Estimates for ideal, clean interfaces

tetragonal AgLaOS(001) covered by hexagonal tantalum disulfide (0001) was studied in ML-estimated r²SCAN+rVV10 (remark: this method failed a lab check: work of separation), where its work of separation W$_{sep}$ equals 0.99 J/m^2. Within ML-estimated r²SCAN+rVV10, R-3m ScAlCO(01-12) on I-42d SiO2(001) is found to have a work of separation W$_{sep}$ of 1.49 J/m^2. rhombohedral molybdenum disulfide (0001) covered by tetragonal titanium diantimonide (112) was studied in ML-estimated r²SCAN+rVV10 (remark: this method failed a lab check: work of separation), where its work of separation W$_{sep}$ equals 0.48 J/m^2. Fd-3m Mg2GeO4(110) on Fm-3m GeTe(110) was studied in ML-estimated r²SCAN+rVV10, where its work of separation W$_{sep}$ equals 1.35 J/m^2. Within ML-estimated r²SCAN+rVV10, P-3m1 SiTe2(0001) on F-43m GaP(100) (remark: this method failed a lab check: work of separation) is found to have a work of separation W$_{sep}$ of 0.34 J/m^2. body-centered tetragonal indium(001) covered by CsCl-type SmRh(110) was studied in ML-estimated r²SCAN+rVV10, where its work of separation W$_{sep}$ equals 1.92 J/m^2. anti-bixbyite magnesium phosphide (110) covered by bcc sodium(110) was studied in ML-estimated r²SCAN+rVV10 (remark: this method failed a lab check: work of separation), where its work of separation W$_{sep}$ equals 0.66 J/m^2. Within ML-estimated r²SCAN+rVV10, L12 NbRh$_{3}$(100) covered by cubic Pd$_{3}$Sn(100) is found to have a work of separation W$_{sep}$ of 5.54 J/m^2. Within ML-estimated r²SCAN+rVV10, bcc tungsten(111) covered by cubic lanthanum(111) is found to have a work of separation W$_{sep}$ of 3.54 J/m^2. Within ML-estimated r²SCAN+rVV10, cubic cadmium sulfide (110) covered by tetragonal CuAu(101) (remark: this method failed a lab check: work of separation) is found to have a work of separation W$_{sep}$ of 1.05 J/m^2. Within ML-estimated r²SCAN+rVV10, P63/mmc Ti2AlN(10-10) on P63/mmc MoSe2(0001) (remark: this method failed a lab check: work of separation) is found to have a work of separation W$_{sep}$ of 0.66 J/m^2. Within ML-estimated r²SCAN+rVV10, the titanium carbide (001)–rhenium(0001) interface (remark: this method has passed no lab check, and failed one on pairs that react) is found to have a work of separation W$_{sep}$ of 3.98 J/m^2. Within ML-estimated r²SCAN+rVV10, orthorhombic calcium zirconate (100) covered by rhombohedral AgScO$_{2}$(0001) is found to have a work of separation W$_{sep}$ of 0.94 J/m^2. AlB2-type yttrium disilicide (10$\bar{1}$0) covered by hexagonal nickel nitride (10$\bar{1}$1) was studied in ML-estimated r²SCAN+rVV10, where its work of separation W$_{sep}$ equals 4.28 J/m^2. Within ML-estimated r²SCAN+rVV10, Ccce AuSn4(010) on F-43m CdTe(100) (remark: this method failed a lab check: work of separation) is found to have a work of separation W$_{sep}$ of 0.47 J/m^2. anti-Ruddlesden-Popper Ca$_{4}$P$_{2}$O(001) covered by rock-salt mercury polonide (110) was studied in ML-estimated r²SCAN+rVV10 (remark: this method failed a lab check: work of separation), where its work of separation W$_{sep}$ equals 0.99 J/m^2. Within ML-estimated r²SCAN+rVV10, CrB-type tantalum monoboride (111) covered by rhombohedral PdCoO$_{2}$(01$\bar{1}$5) is found to have a work of separation W$_{sep}$ of 4.06 J/m^2. 413 MAX phase AlTi$_{4}$N$_{3}$(0001) covered by rhombohedral PdCoO$_{2}$(0001) was studied in ML-estimated r²SCAN+rVV10, where its work of separation W$_{sep}$ equals 6.43 J/m^2. fergusonite gadolinium niobate (010) covered by fcc copper(111) was studied in ML-estimated r²SCAN+rVV10 (remark: this method failed a lab check: work of separation), where its work of separation W$_{sep}$ equals 0.78 J/m^2. R-3m B6As(0001) on P63/mmc K3Bi(0001) was studied in ML-estimated r²SCAN+rVV10, where its work of separation W$_{sep}$ equals 1.11 J/m^2. tetragonal lithium cyanamide (100) covered by tetragonal Ba$_{4}$As$_{2}$O(110) was studied in ML-estimated r²SCAN+rVV10, where its work of separation W$_{sep}$ equals 0.21 J/m^2. Pd(111) on HfN(110) (rock salt structure) was studied in ML-estimated r²SCAN+rVV10 (remark: this method has passed no lab check, and failed one on pairs that react), where its work of separation W$_{sep}$ equals 4.21 J/m^2. Within ML-estimated r²SCAN+rVV10, 1:2 ordered perovskite barium magnesium niobate (0001) covered by trigonal tin diselenide (0001) is found to have a work of separation W$_{sep}$ of 0.47 J/m^2. fcc aluminum(110) covered by hcp lutetium(10$\bar{1}$1) was studied in ML-estimated r²SCAN+rVV10, where its work of separation W$_{sep}$ equals 2.58 J/m^2.